Sn₅Te₆ (C2/m)
functional: ML-hybrid DFT (HSE06)
predicted band gap: 0.00 eV

CaV₂SbPd₁₆ (P4/nmm)
functional: ML-DFT (r2SCAN)
energy of formation: -0.32 eV/atom

HgNaKTe (F4̄3m)
functional: ML-r²SCAN+rVV10
shear modulus: 11.1 GPa

Tl₂Si₃O₇ (P4̄2₁m), Tl diffusion via vacancies, ion charge: 3, path: the easiest
functional: ML-r²SCAN on a learned potential's paths
migration barrier: 0.61 eV

I4/mmm In(001) contact to Cmcm Ta₃N₅(001)
functional: ML-r²SCAN+rVV10 with HSE06 band edges
remark: this method failed a lab check
electron barrier: 0.29 eV

WCo₁₆Ga₄V₃(310) surface (C2/m)
functional: ML-DFT (r2SCAN)
adsorption energy of H by r2SCAN: -0.92 eV

AlRb₃P₂(010) surface (Ibam), from the bulk band edges
functional: ML-hybrid DFT (HSE06)
ionization energy: 1.78 eV

amorphous Ge₂₀Si₈Se₇₂ (at.%)
functional: an ML model of a learned potential
density: 3.66 g/cm³

Ia-3 AgSbF6(100) on Fm-3m ZrO2(110)
functional: ML-r²SCAN+rVV10 with HSE06 band edges
valence offset (film less substrate): -1.06 eV

Al₃Zr₁₂C₈ (P6₃/mcm)
functional: ML-DFT (r2SCAN)
energy of formation: -0.83 eV/atom

tungsten (W), isolated Fe solute atom
functional: ML-DFT (r2SCAN)
heat of solution from its element: 0.96 eV

Au(111)/Y₂SiO₅(1̄11) stack
functional: ML-r²SCAN+rVV10
remark: this method failed a lab check
work of separation: 0.81 J/m²